formula & space group & theory & static refractive index n(0) \\
\hline
barium lead fluoride BaPbF6 & R-3, rhombohedral & ML-r2SCAN shifted to the HSE06 gap & 1.61 \\
Cs3Ag(VO4)2 & C2/m, monoclinic & ML-r2SCAN shifted to the HSE06 gap & 2.04 \\
LiCo2Sb3O10 & P-1, triclinic & ML-r2SCAN+U shifted to the HSE06 gap & 1.96 \\
Cs12KPb3BrF18 & P1 & ML-r2SCAN shifted to the HSE06 gap + spin-orbit coupling & 1.597 \\
calcium silver antimonide CaAgSb & I41md, tetragonal & ML-r2SCAN+rVV10 shifted to the HSE06 gap & 3.76 \\
Ba3Li4CaAs4O16 & R3m, rhombohedral & ML-r2SCAN shifted to the HSE06 gap & 1.71 \\
C12H8ZnCo2O4Se & P-421m, tetragonal & ML-r2SCAN+rVV10 shifted to the HSE06 gap & 1.88 \\
Ba3BP3O12 & Ibca & ML-r2SCAN shifted to the HSE06 gap & 1.64 \\